Values estimated by a neural network for possibly hypothetical materials (not simulated directly).

MoCaCrO6 (space group P4_2nm) | ML-r2SCAN+U | Young modulus 167 GPa